# Learned estimates of DFT results

Within ML-r2SCAN, the (111) surface of Hf2NiSi3 [Fmmm] is found to have a surface energy σ of 1.62 J/m².

Within ML-r²SCAN+rVV10, amorphous germanium-silicon-tellurium-sulfur (18 at.% Ge, 35 at.% Si, 21 at.% Te and 26 at.% S) (remark: a learned potential made the glass) is found to have a modulus of elasticity in tension of 31.4 GPa.

SrYGeSbO₃ [P1̄] (at 300 K) was studied in ML-r2SCAN, where its lattice thermal conductivity κ_pure of isotopically pure material equals 2.15 W m-1 K-1.

Within ML-HSE06, amorphous Te20Ge9Se71 (remark: a learned potential made the glass) is found to have a predicted energy gap excluding band tails of 1.86 eV.

amorphous zinc magnesium zirconium oxide (Zn0.71Mg0.25Zr0.04O1.04) was studied in ML-r²SCAN+rVV10 (remark: a learned potential made the glass), where its mass density equals 4.89 g/cc.

The (01-12) surface of NiMnSc2O6 [R3] (from the bulk band edges) was studied in ML-HSE06, where its E_vac − E_VBM equals 6.41 eV.

Within ML-r²SCAN+rVV10, amorphous Hf₁₃.₃Zr₁₁.₉Lu₉.₈O₆₅ (remark: a learned potential made the glass) is found to have a modulus of elasticity in tension of 136 GPa.

Cs₆Rb₃MgGe₁₂Pd₂ [Cc] was studied in ML-HSE06, where its ε∞ equals 7.36.

Within ML-r²SCAN+rVV10, RuH₂Br₆ [C2/c] is found to have an effective mass of electrons of 6.8 m₀.

amorphous Ga56Sb20Te24 was studied in ML-r²SCAN+D3 (remark: a learned potential made the glass), where its predicted energy gap excluding band tails equals 1.29 eV.

A (100)-oriented surface of BaAu₅Cd [I4̄m2] was studied in an ML model of the study of adsorption in HSE06+D4 (starting from r²SCAN's structures), where its HSE06-D4 adsorption energy of CO equals -0.75 eV.

A (110)-oriented surface of Nb₂O₅ [C2/c] was studied in ML-r2SCAN, where its E_vac − E_VBM equals 7.39 eV.